Values estimated by a neural network for known or invented materials (not calculations).

Calculations on the NbCo2/H-terminated diamond (111) interface with ML-r2SCAN with HSE06 band edges (remark: this method failed a lab check) yield a φ_Bn of 4.26 eV.
With ML-r2SCAN, we obtain for SnSe (space group Pnma) a direction-averaged coefficient of linear thermal expansion (CLTE) at 300 K of 14.5 10⁻⁶/K.
Calculations on Al0.125Ga0.875As0.75P0.25/Zn0.375Mg0.625S0.4375Se0.5625 on Al0.375Ga0.625As(001) with ML-HSE06 + spin-orbit coupling (remark: this method failed a lab check) yield a CBM of Zn0.375Mg0.625S0.4375Se0.5625 relative to Al0.125Ga0.875As0.75P0.25 of 0.06 eV.
With ML-r2SCAN+rVV10 with HSE06 band edges, we obtain for the cubic CoSi2 (111)/cubic KH (100) contact (remark: this method failed a lab check) a φ_Bn of 2.50 eV.